ML estimates for known or invented materials.

Sc2Te3 (space group P21/m, monoclinic) by ML-r2SCAN+rVV10 => conduction-band effective mass 0.70 mₑ
Sr3GeO5 (space group P4/ncc, tetragonal), W replacing Ge by ML-r2SCAN with HSE06 band edges (remark: further charges may be stable) => transition level ε(0/-1) measured from the VBM 4.14 eV
monolayer GeSe on CoSi2(111) by ML-r2SCAN+rVV10 => unrelaxed work of adhesion 1.22 J/m^2
NdAl8BPb2O17 (space group P-1, triclinic), neutral Nd-site vacancy, Nd-rich by ML-DFT-r2SCAN => formation energy E_f 13.57 eV
NdTbGaAlO6 (space group P-1, triclinic) by ML-DFT-HSE06 => formation energy per atom -3.11 eV/atom
HfO2–PbO glass (92 mol% HfO2, 8 mol% PbO) by ML-r2SCAN+rVV10 (remark: a learned potential made the glass) => gravimetric density 9.41 g/cc
Fe2Rh2Pt5 (113) surface (space group Fmmm, orthorhombic) by ML-DFT-r2SCAN => r2SCAN Ead(NH2) -0.34 eV
crystalline ScZr on a-HfSiO4 by ML-DFT-r2SCAN (remark: a learned potential made the glass) => unrelaxed W_sep 3.53 J/m^2
Ac5InTe4 (space group I4/m) by ML-r2SCAN+rVV10 => predicted E_gap 0.00 eV
CdSe0.8125Te0.1875/Zn0.25Mg0.75Se0.0625Te0.9375 on CdSe0.8125Te0.1875(001) by ML-HSE06 with spin–orbit coupling (remark: this method failed a lab check) => valence-band offset (CdSe0.8125Te0.1875 minus Zn0.25Mg0.75Se0.0625Te0.9375) -0.04 eV
Sc6BiO12 (21-31) surface (space group R-3, rhombohedral) by ML-DFT-r2SCAN => work function φ 6.40 eV
Nb3Ir (space group Pm-3n), (221) surface by ML-DFT-r2SCAN => work function φ 3.87 eV